ML-r2SCAN gives BeInSiN3 (Cc) (300 K) an isotopically pure lattice thermal conductivity of 27.5 W/(m K).

ML-r2SCAN gives NaBeN (P213) (temperature: 300) a mean lattice thermal conductivity with one isotope of each element at 300 K by the Boltzmann equation in r2SCAN of 11.4 W/(m K).

ML-r2SCAN+rVV10 gives ordered W0.75Mo0.25SeC (P-6m2) (300 K) an isotopically pure lattice thermal conductivity of 122 W/(m K).

ML-r2SCAN+U predicts that Mg6ZnBaO8 (P4/mmm) (300 K) has an isotopically pure lattice thermal conductivity of 6.3 W/(m K).

ML-r2SCAN predicts that Lu2MoO6 (P2/c) (300 K) has an isotopically pure lattice thermal conductivity of 4.1 W/(m K).

ML-r2SCAN+U gives ZnCrTeO6 (P-31c) (300 K) an isotopically pure lattice thermal conductivity of 5.1 W/(m K).

ML-r2SCAN+U gives Ac6Al4FeIrO18 (P-3m1) (300 K) an isotopically pure lattice thermal conductivity of 3.8 W/(m K).

ML-r2SCAN+U gives Ti2V4O9 (P-1) (at 300 K) an isotopically pure lattice thermal conductivity of 12.4 W/(m K).